Machine-learning estimates for materials that may not exist.

strontium niobium oxide (SrNb₄O₁₁) (P6₃22), Sr–Nb exchange defect, charge: 0 | ML-r²SCAN | ΔE for site exchange of a nearby atom pair 3.75 eV
tin carbide (Sn₅C) (Pm), Sn–C exchange defect, charge: 0 | ML-r²SCAN | ΔE for site exchange of a nearby atom pair 2.35 eV
barium aluminum oxide (Ba₂Al₆O₁₁) (Pnnm), Ba–Al exchange defect, charge: 0 | ML-r²SCAN | ΔE for site exchange of a nearby atom pair 5.44 eV
Al₂O₆Te (P321), Al–Te exchange defect, charge: 0 | ML-r²SCAN | ΔE for site exchange of a nearby atom pair 2.99 eV
beryllium vanadium fluoride (BeV₂F₁₂) (P2₁), F–V exchange defect, charge: 0 | ML-r²SCAN+U | ΔE for site exchange of a nearby atom pair 4.94 eV
intermetallic RhPd₃ (Pm3̄m), Pd–Rh exchange defect, charge: 0 | ML-r²SCAN | ΔE for site exchange of a nearby atom pair 0.04 eV
zinc cobalt germanide (ZnCoGe) (Pnma), Co–Ge exchange defect, charge: 0 | ML-r²SCAN | ΔE for site exchange of a nearby atom pair 1.93 eV
LiMgS₃Sb (Cc), Li–Mg exchange defect, charge: 0 | ML-r²SCAN | ΔE for site exchange of a nearby atom pair 0.22 eV
SbAsTe6 (C2/m), As and Sb on each other's sites, charge: 0 | ML-r²SCAN+rVV10 | ΔE for site exchange of a nearby atom pair -0.10 eV
indium scandium phosphide (In₃ScP₄) (P4̄3m), Sc–In exchange defect, charge: 0 | ML-r²SCAN | ΔE for site exchange of a nearby atom pair 1.26 eV
As₂La₄SeSn (P2/m), As–Sn exchange defect, charge: 0 | ML-r²SCAN+rVV10 | ΔE for site exchange of a nearby atom pair -0.04 eV
GeMg₃O₆Sc (R3̄c), Sc–Mg exchange defect, charge: 0 | ML-r²SCAN | ΔE for site exchange of a nearby atom pair -0.11 eV
intermetallic Hf₄ZnIn₆Pd₉ (P4₂/mmc), In–Hf exchange defect, charge: 0 | ML-r²SCAN | ΔE for site exchange of a nearby atom pair 0.76 eV
1T-CrSe₂, Cr–Se exchange defect, charge: 0 | ML-r²SCAN+rVV10 | ΔE for site exchange of a nearby atom pair 2.94 eV
Na2ZrSe3 (C2/m), Na and Zr on each other's sites, charge: 0 | ML-r²SCAN | ΔE for site exchange of a nearby atom pair 1.03 eV
V4CrSi3 (I4/mcm), Cr and Si on each other's sites, charge: 0 | ML-r²SCAN | ΔE for site exchange of a nearby atom pair 1.65 eV